{"compound": "MgCu2SiTe2Se2", "space_group": "#5", "method": "ML-r2SCAN meta-GGA", "mean electron mass [electron masses]": 0.19}
{"compound": "Sb5HBr2O9", "space_group": "#66", "method": "ML-r2SCAN meta-GGA", "mean electron mass [electron masses]": 0.9}
{"compound": "UCeLi4F10", "space_group": "#12", "method": "ML-r2SCAN+U", "mean electron mass [electron masses]": 28}
{"compound": "Be2YKF8", "space_group": "#155", "method": "ML-r2SCAN meta-GGA", "mean electron mass [electron masses]": 0.7}
{"compound": "NbFrBr3Cl3", "space_group": "#160", "method": "ML-r2SCAN+rVV10", "mean electron mass [electron masses]": 2.4}
{"compound": "Cd2ZnLa3Rb3Te9", "space_group": "#12", "method": "ML-r2SCAN+rVV10", "mean electron mass [electron masses]": 0.6}
{"compound": "InMg3CaNa3F14", "space_group": "#166", "method": "ML-r2SCAN meta-GGA", "mean electron mass [electron masses]": 0.7}
{"compound": "Si2Ge4Se3O9", "space_group": "#156", "method": "ML-r2SCAN meta-GGA", "mean electron mass [electron masses]": 0.4}